Surrogate-model predictions

| Compound | Method | Remark | Work of separation [J/m²] |
|---|---|---|---|
| LuN(100) [Fm-3m]/AlAs(110) [F-43m] stack | estimated r2SCAN+rVV10 | - | 0.79 |
| Cu(001)–B-terminated NbB2(0001) interface | estimated r2SCAN+rVV10 | this method has passed no lab check, and failed one on pairs that react | 3.47 |
| Mg(10-10) [P63/mmc]/LaZn5(11-21) [P6/mmm] stack | estimated r2SCAN+rVV10 | - | 1.83 |
| CdTe(111)A [F-43m]/Al2O3(0001) [R-3c] stack | estimated r2SCAN+rVV10 | - | 0.68 |
| NbSi2(10-11) [P6222]/CoPt(100) [P4/mmm] stack | estimated r2SCAN+rVV10 | - | 4.52 |
| PrCd(100) [Pm-3m]/HoTe(100) [Fm-3m] stack | estimated r2SCAN+rVV10 | - | 1.3 |
| P4/nmm ZrS(001) on P63/mmc Ti3AlC2(0001) | estimated r2SCAN+rVV10 | - | 3.01 |
| Pd2B(110) [Pnnm]/HfGe2(001) [Cmcm] stack | estimated r2SCAN+rVV10 | - | 2.32 |
| P63/mmc Ru2B3(10-10) on R-3m KLaS2(10-14) | estimated r2SCAN+rVV10 | this method failed a lab check: work of separation | 1.34 |
| FeSn(0001) [P6/mmm]/MgBe2N2(0001) [P-3m1] stack | estimated r2SCAN+rVV10 | this method failed a lab check: work of separation | 1.12 |
| ZrSiS(001) [P4/nmm]/MoS2(0001) [P63/mmc] stack | estimated r2SCAN+rVV10 | this method failed a lab check: work of separation | 0.32 |
| Im-3m Cr(110) on Fm-3m Ag(100) | estimated r2SCAN+rVV10 | - | 2.85 |
| TiAl(101) [P4/mmm]/NdZn(111) [Pm-3m] stack | estimated r2SCAN+rVV10 | - | 2.63 |
| RuAl(110)–4H-structured SiC(11−20) interface | estimated r2SCAN+rVV10 | this method failed its lab check | 3.56 |
| P63mc MgTe(10-10) on P42/mnm NiF2(100) | estimated r2SCAN+rVV10 | - | 0.5 |
| Mo3Ge(111) [Pm-3n]/Pt6Si5(001) [P21/m] stack | estimated r2SCAN+rVV10 | - | 4.29 |
| Cmcm Pd3S(111) on R-3m Ti5Al2C3(0001) | estimated r2SCAN+rVV10 | - | 4.41 |
| PtGe(001) [Pnma]/ZrB12(100) [Fm-3m] stack | estimated r2SCAN+rVV10 | - | 2.46 |
| CdS(10-10) [P63mc]/ZnF2(110) [P42/mnm] stack | estimated r2SCAN+rVV10 | - | 0.87 |
| RbHoSe2(10-11) [R-3m]/CaMg2As2(10-11) [P-3m1] stack | estimated r2SCAN+rVV10 | - | 0.58 |
| Ta3B2(111) [P4/mbm]/MgBe2N2(10-11) [P-3m1] stack | estimated r2SCAN+rVV10 | this method failed a lab check: work of separation | 2.09 |
| Pm-3m HfIr3(111) on Fd-3m YNi2(111) | estimated r2SCAN+rVV10 | - | 4.05 |
| Po(100) [Pm-3m]/Be(0001) [P63/mmc] stack | estimated r2SCAN+rVV10 | - | 0.75 |
| TiGe2(010) [Fddd]/ZnPdF6(0001) [R-3] stack | estimated r2SCAN+rVV10 | this method failed a lab check: work of separation | 3.49 |
| TaSb2(10-1) [C2/m]/Cu3Al(100) [Pmmn] stack | estimated r2SCAN+rVV10 | - | 1.47 |
| Na2PtO2(011) [Immm]/GdNbO4(010) [C2/c] stack | estimated r2SCAN+rVV10 | - | 0.61 |
| NiGe(011) [Pnma]/ZnO(10-10) [P63mc] stack | estimated r2SCAN+rVV10 | this method failed a lab check: work of separation | 1.85 |
| P63/mmc ZrNi3(0001) on P63/mmc Co(0001) | estimated r2SCAN+rVV10 | - | 4.04 |
| FeAl3Si2(100) [Pbcn]/Mg2SiO4(100) [Pnma] stack | estimated r2SCAN+rVV10 | this method failed a lab check: work of separation | 1.25 |
| Hf(10-11) [P63/mmc]/Au(110) [Fm-3m] stack | estimated r2SCAN+rVV10 | - | 4.23 |
| MoB2(10-14) [R-3m]/Ti2AlC(0001) [P63/mmc] stack | estimated r2SCAN+rVV10 | - | 4.91 |
| Pt(111)–Y-terminated YB2(0001) interface | estimated r2SCAN+rVV10 | this method has passed no lab check, and failed one on pairs that react | 4.83 |